Values estimated by a neural network for real and hypothetical materials

## ZrSiSe–ML ZrS₃ interface
ML-r²SCAN+rVV10 results
unrelaxed work of separation: 0.30 J/m²

## Sb(0001)–ML PtS₂ interface
ML-r²SCAN+rVV10 results
unrelaxed work of separation: 0.26 J/m²

## monolayer PdSe2 on Nb2CS2
ML-r²SCAN+rVV10 results
unrelaxed work of separation: 0.31 J/m²

## NiTe₂–ML GaTe interface
ML-r²SCAN+rVV10 results
unrelaxed work of separation: 0.25 J/m²

## Nb₂CS₂–ML HfSe₂ interface
ML-r²SCAN+rVV10 results
unrelaxed work of separation: 0.28 J/m²

## monolayer MoSSe (Se side down) on TaC(100)
ML-r²SCAN+rVV10 results
unrelaxed work of separation: 0.64 J/m²

## Cd(0001)–ML BiOCl interface
ML-r²SCAN+rVV10 results
unrelaxed work of separation: 0.31 J/m²

## Pt(110)–ML SnSe₂ interface
ML-r²SCAN+rVV10 results
unrelaxed work of separation: 2.59 J/m²

## Pt(100)–ML PbI₂ interface
ML-r²SCAN+rVV10 results
unrelaxed work of separation: 1.54 J/m²

## Pb(110)–ML HfS₂ interface
ML-r²SCAN+rVV10 results
unrelaxed work of separation: 0.48 J/m²

## Ir(110)–ML SnS interface
ML-r²SCAN+rVV10 results
unrelaxed work of separation: 3.60 J/m²

## Ag(111)–ML MoTe₂ interface
ML-r²SCAN+rVV10 results
unrelaxed work of separation: 0.78 J/m²

## Re(101̄0)–ML PtS₂ interface
ML-r²SCAN+rVV10 results
unrelaxed work of separation: 4.49 J/m²

## ZrSiS–ML Sb₂Te₃ interface
ML-r²SCAN+rVV10 results
unrelaxed work of separation: 0.33 J/m²

## Bi(0001)–ML GeSe interface
ML-r²SCAN+rVV10 results
unrelaxed work of separation: 0.40 J/m²

## monolayer α-In2Se3 (tetrahedral In down) on As(0001)
ML-r²SCAN+rVV10 results
unrelaxed work of separation: 0.23 J/m²

## 1T-TaS₂–ML SnS interface
ML-r²SCAN+rVV10 results
unrelaxed work of separation: 0.38 J/m²

## PtTe–ML SnO interface
ML-r²SCAN+rVV10 results
unrelaxed work of separation: 0.28 J/m²

## monolayer HfS2 on Ag(100)
ML-r²SCAN+rVV10 results
unrelaxed work of separation: 0.78 J/m²

## Pd(111)–ML ZrNCl interface
ML-r²SCAN+rVV10 results
unrelaxed work of separation: 0.49 J/m²

## TiS₂–ML PdS₂ interface
ML-r²SCAN+rVV10 results
unrelaxed work of separation: 0.27 J/m²

## monolayer Bi2Te3 on Ni(100)
ML-r²SCAN+rVV10 results
unrelaxed work of separation: 2.80 J/m²

## Sn(101)–ML PtTe₂ interface
ML-r²SCAN+rVV10 results
unrelaxed work of separation: 0.53 J/m²

## Td-WTe₂–ML Bi₂Te₃ interface
ML-r²SCAN+rVV10 results
unrelaxed work of separation: 0.25 J/m²

## Pd(100)–ML α-In₂Se₃ (octahedral In down) interface
ML-r²SCAN+rVV10 results
unrelaxed work of separation: 2.12 J/m²

## monolayer PtS2 on As(0001)
ML-r²SCAN+rVV10 results
unrelaxed work of separation: 0.28 J/m²

## Cd(101̄0)–ML α-In₂Se₃ (octahedral In down) interface
ML-r²SCAN+rVV10 results
unrelaxed work of separation: 0.52 J/m²

## Mo(110)–ML BiOCl interface
ML-r²SCAN+rVV10 results
unrelaxed work of separation: 0.89 J/m²

## Nb(110)–ML ZrSe₂ interface
ML-r²SCAN+rVV10 results
unrelaxed work of separation: 2.16 J/m²

## Mo(110)–ML MoSSe (Se side down) interface
ML-r²SCAN+rVV10 results
unrelaxed work of separation: 1.60 J/m²

## Sn(100)–ML MoSi₂N₄ interface
ML-r²SCAN+rVV10 results
unrelaxed work of separation: 0.32 J/m²

## TiN(100)–ML SnSe₂ interface
ML-r²SCAN+rVV10 results
unrelaxed work of separation: 1.16 J/m²